Estimated by a model fitted to DFT

At the ML-r2SCAN+rVV10 level, I-4 Zr3Te(110) on Pm-3m LaCd(110) shows a work of separation of 2.49 J/m². At the ML-r2SCAN+rVV10 level, Pm-3m AuZn(110)/Fm-3m RbI(110) (remark: this method failed a lab check: work of separation) shows a work of separation of 0.41 J/m². At the ML-r2SCAN+rVV10 level, P63/mmc Ti3AlC2(0001) on P63/mmc Ru(0001) shows a work of separation of 5.42 J/m². At the ML-r2SCAN+rVV10 level, Pnma SrNbO3(100)/Pm-3m MgPd(110) shows a work of separation of 1.84 J/m². According to ML-r2SCAN+rVV10, P6/mmm YSi2(11-20)/Pbam Y4C5(100) has a work of separation of 1.23 J/m². At the ML-r2SCAN+rVV10 level, Pm-3m SrMg(111)/Cmcm YGe3(001) shows a work of separation of 1.71 J/m². According to ML-r2SCAN+rVV10, P-31m Ta2N(11-2-1)/R-3m PtCoO2(0001) has a work of separation of 6.71 J/m². At the ML-r2SCAN+rVV10 level, Fm-3m BaSe(100)/I-42m Zr3GeO8(101) shows a work of separation of 1.16 J/m². At the ML-r2SCAN+rVV10 level, P-3m1 Pd3P2S8(0001) on Fm-3m RbBr(100) shows a work of separation of 0.12 J/m². According to ML-r2SCAN+rVV10, YOF(0001) (rhombohedral oxyfluoride structure) with an Os(0001) overlayer (remark: this method failed a lab check: a work of adhesion's change between two substrates) has a work of separation of 0.65 J/m². According to ML-r2SCAN+rVV10, TiSi2(111) (C54 structure) with a Pb(111) overlayer (remark: this method has passed no lab check, and failed one on pairs that react) has a work of separation of 0.97 J/m². According to ML-r2SCAN+rVV10, P6_222 NbSi2(0001)/F-43m GaAs(111)B (remark: this method failed a lab check: work of separation) has a work of separation of 1.81 J/m². At the ML-r2SCAN+rVV10 level, P6/mmm YSi2(11-20)/Cmce CoGe2(111) shows a work of separation of 1.7 J/m². At the ML-r2SCAN+rVV10 level, P6_3/mmc Ti2GaC(0001)/Pm-3m Na3OCl(100) (remark: this method failed a lab check: work of separation) shows a work of separation of 2.78 J/m². At the ML-r2SCAN+rVV10 level, R-3m Bi3Se4(0001)/Pm-3m SrTiO3(110) (remark: this method failed a lab check: work of separation) shows a work of separation of 0.34 J/m². At the ML-r2SCAN+rVV10 level, C2/m Ni3Sn4(001)/P6_3/mmc GaSe(0001) (remark: this method failed a lab check: work of separation) shows a work of separation of 0.39 J/m².